* Mo₇Zr₂ [#12]: ML-r²SCAN bulk resistivity at room temperature 16.8 μΩ cm
* CrRb₃ [#221]: ML-r²SCAN bulk resistivity at room temperature 22.7 μΩ cm
* BaGaNi [#12]: ML-PBEsol + spin-orbit coupling bulk resistivity at room temperature 60 μΩ cm
* Cu₇Sb [#225]: ML-PBEsol + spin-orbit coupling bulk resistivity at room temperature 9.1 μΩ cm
* Ga₂Ni₆Zr₃ [#229]: ML-r²SCAN bulk resistivity at room temperature 99 μΩ cm
* P₂PdSm₂ [#71]: ML-r²SCAN bulk resistivity at room temperature 61 μΩ cm
* AsNiV [#62]: ML-r²SCAN bulk resistivity at room temperature 67 μΩ cm
* Pt₅Ru [#65]: ML-PBEsol bulk resistivity at room temperature 18.7 μΩ cm
* Ca₆CuZn₂₅ [#166]: ML-r²SCAN bulk resistivity at room temperature 26.1 μΩ cm
* Ba₃P₂Ra [#166]: ML-r²SCAN bulk resistivity at room temperature 76 μΩ cm
* Fe₃NbRu₃Ti₅ [#71]: ML-r²SCAN bulk resistivity at room temperature 11.8 μΩ cm
* Li₂Na₂Sn₆V₉ [#64]: ML-r²SCAN bulk resistivity at room temperature 81 μΩ cm
* Al₄CaMg [#216]: ML-r²SCAN bulk resistivity at room temperature 11.0 μΩ cm
* PdTlY [#189]: ML-r²SCAN bulk resistivity at room temperature 52 μΩ cm
* OsSb₂Se [#14]: ML-PBEsol + spin-orbit coupling bulk resistivity at room temperature 81 μΩ cm
* thorium monocarbide (ThC) [#225]: ML-r²SCAN bulk resistivity at room temperature 59 μΩ cm
* HgOTi₂ [#166]: ML-r²SCAN bulk resistivity at room temperature 45.7 μΩ cm
* Cu₂NiTi₆ [#22]: ML-r²SCAN bulk resistivity at room temperature 92 μΩ cm
* Co₆Ge₂Sn [#38]: ML-PBEsol bulk resistivity at room temperature 85 μΩ cm
* Co₂ScSi [#194]: ML-r²SCAN bulk resistivity at room temperature 34.1 μΩ cm
* Mg₃N₄Zr₂ [#166]: ML-PBEsol bulk resistivity at room temperature 26.2 μΩ cm
* BaRh2As2 [I4/mmm]: ML-r²SCAN bulk resistivity at room temperature 41.7 μΩ cm
* AlGa₄Pt [#140]: ML-r²SCAN bulk resistivity at room temperature 30.9 μΩ cm
* Ti3GeN [Cmcm]: ML-r²SCAN bulk resistivity at room temperature 30.9 μΩ cm
* HfRu₂Sn [#225]: ML-PBEsol bulk resistivity at room temperature 20.3 μΩ cm
* BaNi₂Sb [#166]: ML-PBEsol + spin-orbit coupling bulk resistivity at room temperature 24.2 μΩ cm
* Al₃CuGeY [#187]: ML-r²SCAN bulk resistivity at room temperature 18.5 μΩ cm
* ScSiY [#139]: ML-r²SCAN bulk resistivity at room temperature 67 μΩ cm
* LaTiAl2GaPd9 [Cm]: ML-r²SCAN bulk resistivity at room temperature 31.7 μΩ cm
* Er₂Ga₁₀Mg₁₅Sc₃ [#8]: ML-r²SCAN bulk resistivity at room temperature 44.1 μΩ cm
* Dy2AlSi5Ni12B2 [Pnma]: ML-r²SCAN bulk resistivity at room temperature 53 μΩ cm
* Tc5Ge2Sb2Rh3W2 [I4mm]: ML-PBEsol bulk resistivity at room temperature 39.3 μΩ cm